Compound; Theory; Remark; Static relative permittivity εr
amorphous B43Sc35Hf22 oxide; ML-r2SCAN; a learned potential made the glass; 12
amorphous S75Ca18P7 oxide; ML-r2SCAN; a learned potential made the glass; 6.0
amorphous W90Co10 oxide; ML-r2SCAN; a learned potential made the glass; 12
melt-quenched amorphous Bi2O3–GeO2–SiO2 (44.9 mol% Bi2O3, 37.7 mol% GeO2, 17.4 mol% SiO2); ML-r2SCAN; a learned potential made the glass; 19
melt-quenched amorphous As34Te60S6 (at.%); ML-r2SCAN; a learned potential made the glass; 26
melt-quenched amorphous ZrO2–TiO2–La2O3 (43.2 mol% ZrO2, 43.2 mol% TiO2, 13.6 mol% La2O3); ML-r2SCAN; a learned potential made the glass; 25
amorphous Ge6Nb10Se58Te26; ML-r2SCAN; a learned potential made the glass; 17
amorphous Zr70Si15Ti15 oxide; ML-r2SCAN; a learned potential made the glass; 20